Estimated by a model fitted to DFT

β-Ga2O3, In replacing a Ga atom next to an extra, interstitial F atom | estimated HSE06 | binding energy (attraction positive) for In_Ga(0) + F_i(-1) → In_Ga–F_i(-1): 0.25 eV
crystalline InGaZnO4, with Ga and Zn ordered in rows, complex of a Nb_Zn substitution and Zr on the In site | ML-estimated HSE06 | stabilization energy of the pair in Nb_Zn(+3) + Zr_In(+1) → Nb_Zn–Zr_In(+4): -0.6 eV
HfZrO4 (space group Pc), N_O-Sc_Zr pair, an ordered alloy | ML-predicted HSE06 | binding energy of the pair in charge state +1: 0.67 eV
wurtzite GaN, Ta at a site normally held by Ga adjacent to a single Mn atom replacing Ga | ML-HSE06 | energy lowering upon pairing, Mn_Ga(0) + Ta_Ga(+2) → Mn_Ga–Ta_Ga(+2): 0.32 eV
zinc-blende CdTe, interstitial sodium beside manganese replacing a cadmium atom | ML-predicted HSE06 | binding energy with pair and constituents neutral: 0.72 eV
AlAs (space group F-43m), interstitial palladium diffusion, zinc-blende, charge +1 | estimated r2SCAN | rate-limiting migration barrier: 0.37 eV
4H-SiC, first-neighbour pair formed by the B_C substitutional defect and one Au atom in place of a host C atom | ML-estimated HSE06 | equilibrium binding energy at the conduction band's bottom: -0.63 eV
silicon, 1NN complex of the Au_Si substitutional defect with the N interstitial | ML-estimated HSE06 | binding energy (positive if they attract) (Au_Si(0) + N_i(0) → Au_Si–N_i(0)): 1.46 eV
zinc-blende ZnTe, Nb occupying one Zn site next to interstitial Na | surrogate HSE06 (remark: shallow levels aren't counted) | E(+2/+1) − E_VBM: 0.93 eV
ZrO2, Sb_int(+3), tetragonal | ML-predicted r2SCAN | migration barrier: 1.91 eV
zinc-blende SiGe (space group F-43m), As occupying one Ge site next to Sr substituting for Ge, an ordered alloy | ML-predicted HSE06 (remark: shallow levels aren't counted) | 0/-1 level, VBM-referenced: 0.52 eV
GeO2 (space group P42/mnm), mobile interstitial Co in the +1 charge state, rutile | ML-r2SCAN | activation energy for migration: 0.58 eV
rutile SnO2, extra, interstitial lithium atom beside tellurium at an oxygen site | estimated HSE06 | pair binding energy (Te_O(0) + Li_i(+1) → Te_O–Li_i(+1)): 0.29 eV
ZrSiO4 (space group I41/amd), hafnium substituting for zirconium paired with manganese in place of one zirconium atom | ML-estimated HSE06 (remark: shallow levels aren't counted) | transition level above valence band (0/-1): 2.52 eV
α-SnO (space group P4/nmm), Al in place of one Sn atom next to Mo in place of one Sn atom | ML-predicted HSE06 | equilibrium binding energy at mid-gap: 0.52 eV
monoclinic HfO2, interstitial Co directly beside S at a site normally held by O | ML-HSE06 (remark: shallow levels aren't counted) | ε(+5/+4) referenced to the valence band edge: 1.18 eV